ML-r2SCAN+rVV10 predicts that the (010) surface of Cs2KInAs2 in Ibam has an ionization potential of 1.9 eV.
ML-r2SCAN+rVV10 with HSE06 band edges gives Cu₂ZnGeSe₄(101) (I4̄2m) covered by NiGe(101) (Pnma) (remark: this method failed a lab check) a ΦBn of 0.2 eV.
ML-r2SCAN+rVV10 with HSE06 band edges predicts that AlP(100) (F4̄3m) on AlGa₃N₄(010) (Cm) [wurtzite (11-20)] has a barrier height for holes going from AlP to AlGa₃N₄ of 0.7 eV.
ML-r2SCAN predicts that a neutral V vacancy in Na3VO4 in I-43m (V-rich) has an E_form of 13.3 eV.
ML-HSE06 predicts that the (310) surface of RbNdP4O12 in C2/c (from the bulk band edges) (remark: 4f levels left out) has an ionization potential of 9.2 eV.
ML-r2SCAN+rVV10 gives Ir(001) on V-ended V₃Si(001) (remark: this method failed a lab check) an interface separation energy of 5.9 J/m2.
ML-HSE06 gives the (001) facet of HgLiCsSe₂ in I4̄m2 (from the bulk band edges) an ionization potential of 3.2 eV.
ML-r2SCAN predicts that Rb2MoCl3(SeCl3) in Pnma (remark: without LO-TO splitting) has a highest Γ-point phonon frequency of 369 cm-1.
ML-r2SCAN with HSE06 band edges gives F on O's site in LaV2O6(IO3) in Pbcm (remark: further charges may be stable) a (1+/0) level relative to the valence band maximum of 2.9 eV.
ML-r2SCAN predicts that LiBrO₃ in P2₁ has an electron effective mass m* of 3 m₀.
ML-r2SCAN predicts that InBiTe₂ in R3m has a predicted E_gap of 0.3 eV.
ML-r2SCAN predicts that a dilute Sr solute in Ag in Fm-3m has an enthalpy of solution from the pure element of 0.2 eV.
ML-r2SCAN+rVV10 predicts that amorphous H61Fe18Si17O4 at 2.083 g/cm³ (remark: a learned potential made the glass) has a Young's modulus E of 96 GPa.
ML-r2SCAN predicts that Hf3SbN in Cmcm has a plasma frequency ωp of 3.0 eV.
ML-r2SCAN gives DyAlO3 in Pnma an electron effective mass m* of 1.5 m₀.
ML-r2SCAN gives Am₃AlO₆ in Cmc2₁ an electron effective mass m* of 18 m₀.
ML-r2SCAN predicts that PtLaO₃ in C2/m has an electron effective mass m* of 1.2 m₀.
ML-r2SCAN predicts that Ti5Co6Pd in Cmmm has a plasma frequency ωp of 2.8 eV.
ML-r2SCAN with HSE06 band edges predicts that VRh on BAs(001) (remark: this method failed a lab check) has a ΦBn of 1.3 eV.
ML-r2SCAN gives an amorphous SiO₂/HfO₂ stack with an oxide layer whose cations are 75% zirconium and 25% tin (remark: a learned potential made the glass; this method failed a lab check; the HfO2 is largely crystalline) a Vt shift of -0.14 V.
ML-r2SCAN+rVV10 gives NaSb₄Os₇Pd₂₈Rh₂₇ in I4mm a shear modulus G of 96 GPa.
an ML model of a dielectric-dependent hybrid with spin–orbit coupling predicts that a KTaO₃/LaY₀.₂₅Al₀.₇₅O₃ heterostructure grown on LaAl₀.₇₅Lu₀.₂₅O₃(001) (remark: this method failed a lab check) has a barrier height for holes going from KTaO₃ to LaAl₀.₇₅Y₀.₂₅O₃ of -0.2 eV.
ML-r2SCAN gives Ba3In4GaSb2As3 in I-42m a static dielectric constant κ of 25.
ML-r2SCAN+rVV10 gives a-Si₀.₈₁Al₀.₁₉O₁.₆₈₅N₀.₁₄₇ (remark: a learned potential made the glass) a dens. of 2.4 g cm⁻³.
ML-r2SCAN gives Ga at infinite dilution in fcc platinum an enthalpy of solution from the pure element of -1.8 eV.
ML-r2SCAN gives N₃₇C₃₅ in P3m1 a clamped-ion permittivity ε∞ computed with the r2SCAN functional of 3.8.
ML-r2SCAN+rVV10 predicts that the (110) surface of Ga2TeS2 in Cc has an ionization potential of 5.9 eV.
ML-r2SCAN gives NiTi₂B₅ in R3m a shear modulus G of 193 GPa.
ML-HSE06 with spin–orbit coupling gives an Al₀.₃₇₅In₀.₆₂₅P/AlAs heterostructure grown on InP(001) (remark: this method failed a lab check) a barrier height for electrons going from In₀.₆₂₅Al₀.₃₇₅P to AlAs of -0.2 eV.
ML-r2SCAN+rVV10 gives MgLuRbS₃ in Cmcm an electron effective mass m* of 0.7 m₀.
ML-r2SCAN+rVV10 predicts that AlTi₄N₃(0001) (P6₃/mmc)/MgF₂(101) (P4₂/mnm) (remark: this method failed a lab check) has a work of separation per unit area of 1.4 J/m2.
ML-r2SCAN with hybrid band edges, after melting in r2SCAN predicts that a-Si₀.₉Mg₀.₁O₁.₉/Si (remark: this method failed a lab check) has an electron barrier height of 2.9 eV.